Estimates, from a fitted model

Columns: ML-estimated hardness [GPa]; ML-estimated Debye temperature [K]; ML-estimated ΔH_f [eV/atom]; ML-estimated bulk modulus [GPa]; ML-estimated volume per atom V₀ [Å³]
Ta2Li2Si2CoIr | 10.6 377 -0.59 179 13.36
Ge2W3 | 9.2 368 0.02 255 15.08
Ti2Al0.84Sn0.16C | 5.4 657 -0.75 143 14.00
NbTe | 3.65 271 -0.40 96 21.6
SrGdAgS3 | 2.14 258 -1.8 59 23.2
WSnAl | 5.8 335 -0.04 142 17.61
O2CdGe | 3.73 285 -1.4 72 15.14
Rh3Si1.96O0.04 | 9.0 386 -0.80 222 13.17
Ga2FeCe | 5.5 259 -0.50 85 18.75
Ca5Br2O4 [Ibam, #72] | 2.51 392 -3.1 68 18.24
SbO | 3.03 255 -1.2 37.7 18.10
ErCsSe4 | 1.76 178 -1.3 32.0 30.2
MgCs | 0.52 93.8 0.05 6.1 55.3
GaTiLa3S7 | 4.08 282 -2.0 59 23.0
In2BiS4 | 1.73 204 -0.59 32.1 24.5
YRuAl3Si | 8.1 445 -0.68 119 17.11
MgLi2Ge | 3.20 463 -0.42 42.7 16.82
VNiSe | 3.94 310 -0.56 114 14.15
Co3Al2Sc | 7.9 566 -0.53 155 13.01
Ti0.6V0.4C | 33.2 883 -0.8 254 9.88
Ti2Al0.95Ni0.05C | 5.3 710 -0.75 145 13.75
NiMn2SbS5 | 2.54 279 -0.66 50 18.96
TaSi | 13.7 406 -0.51 217 15.13
Cr1.015S1.98Te0.02 [P-3m1] | 4.81 356 -0.77 51 16.95